Estimates from a network trained on simulations (not calculations)

At the ML-r2SCAN level, La6Al2Ge (P-62m) shows a formation energy of -0.41 eV per atom.